ML-r²SCAN+rVV10 gives a bilayer of ThNBr (remark: this method failed a lab check) a work of separation of 0.37 J/m².